formula & symmetry & functional & ρ$_{calc}$ [g/cm^3] \\
\hline
ZnGa$_4$P$_4$S & R3m, #160 & ML-DFT-r2SCAN & 4.11 \\
AlGa$_4$Ag$_8$B$_3$O$_{16}$ & P$\bar{3}$, #147 & ML-DFT-r2SCAN & 6.71 \\
ZrMnP6 & C2/m & ML-DFT-r2SCAN & 4.13 \\
CuNi$_{13}$Pt$_7$Rh$_{15}$ & R3, #146 & ML-DFT-r2SCAN & 13.1 \\
AuAsS & P2$_1$/c, #14 & ML-vdW-DF3-opt2 & 7.63 \\
CaThP$_7$I$_{27}$ & Amm2, #38 & ML-DFT-r2SCAN & 4.16 \\
V2WTe6 & C2/m & ML-r²SCAN+rVV10 & 7.49 \\
Sr$_3$Mg$_9$Ir$_8$Rh$_4$ & P1, #1 & ML-DFT-r2SCAN & 9.2 \\
Ba2Mg4RhAuO2 & Pmmm & ML-DFT-r2SCAN & 5.89 \\
CsIn$_3$As$_2$Te$_2$ & P$\bar{4}$m2, #115 & ML-r²SCAN+rVV10 & 5.44 \\
La$_2$Ni$_2$Sb & P4/mbm, #127 & ML-DFT-r2SCAN & 7.61 \\
ordered LaCu$_2$Sn$_{1.5}$Si$_{0.5}$ & P$\bar{4}$m2, #115 & ML-DFT-r2SCAN & 7.50 \\
Sc$_6$Rh$_8$Pb$_3$ & P3m1, #156 & ML-DFT-r2SCAN & 9.5 \\
Sr$_2$TaAg$_3$As$_4$ & P$\bar{4}$m2, #115 & ML-DFT-r2SCAN & 6.81 \\
Sr$_2$LaNi$_3$Pt$_6$ & R$\bar{3}$m, #166 & ML-DFT-r2SCAN & 12.7 \\
FeNi$_2$Pt$_2$ & I4mm, #107 & ML-DFT-r2SCAN & 14.6 \\
CaSc2S4 & Pnna & ML-DFT-PBEsol & 2.97 \\
GaTaO4 & C2/m & ML-DFT-HSE06 & 6.95 \\
Bi$_2$FePtO$_6$ & Pm, #6 & ML-r²SCAN+U+rVV10 & 9.7 \\
HfGa8Ti7O28 & P1 & ML-DFT-HSE06 & 4.47 \\
LaAc$_3$O$_4$S$_2$ & C2/m, #12 & ML-DFT-HSE06 & 7.05 \\
Rh$_2$PdIn$_4$ & I4/mmm, #139 & ML-DFT-r2SCAN & 9.8 \\
ThSn$_2$O & R3m, #160 & ML-DFT-r2SCAN & 8.06 \\
Y$_{16}$Zr$_{15}$SiO$_{56}$ & R$\bar{3}$m, #166 & ML-DFT-r2SCAN & 5.47 \\